According to ML-r²SCAN and r²SCAN+rVV10, Ba₂BeZnAs₃Se₃ (space group #14) has an electronic permittivity of 7.47.

According to ML-HSE06, on the structure from r²SCAN, TiGeO₄ (space group #88) has an electronic permittivity in HSE06 of 4.96.

According to ML-r²SCAN, CsAuO₂ (space group #63) has an electronic permittivity of 3.53.

According to ML-HSE06, Sr13Ga6Sn11IrO34 (space group P-1) has an electronic permittivity of 4.63.

According to ML-r²SCAN, NaCrF₄ (space group #60) has an electronic permittivity of 2.23.

According to ML-r²SCAN, Na₂Ca₃Si₃O₁₀ (space group #15) has an electronic permittivity of 2.70.

According to ML-r²SCAN and r²SCAN+rVV10, ordered Ba₀.₄Sr₀.₆HfS₃ (space group #12) has an electronic permittivity of 6.37.

According to ML-HSE06, LaZr₃PO₁₀ (space group #12) has an electronic permittivity of 3.77.

According to ML-HSE06, La₂AgCuO₂S₂ (space group #115) has an electronic permittivity of 5.91.

According to ML-HSE06, Ba2PdThO6 (space group Fm-3m) has an electronic permittivity of 5.08.

At the ML-r²SCAN level, In₃GaAs₉O₁₉ (space group #40) shows an electronic permittivity of 4.20.

At the ML-r²SCAN and HSE06 level, Na₂BiInSe₄ (space group #13) shows an electronic permittivity of 8.0.

At the ML-HSE06 level, ordered Ba₁.₅Ca₀.₅CdCO₅ (space group #2) shows an electronic permittivity of 3.34.

At the ML-HSE06 level, CaBe₂(PO₄)₂ (space group #14) shows an electronic permittivity of 2.53.

According to ML-r²SCAN, CsCuSeN₃ (space group #198) has an electronic permittivity by r2SCAN of 4.46.

At the ML-r²SCAN level, Ba₃GaAs₃ (space group #64) shows an electronic permittivity by r2SCAN of 8.9.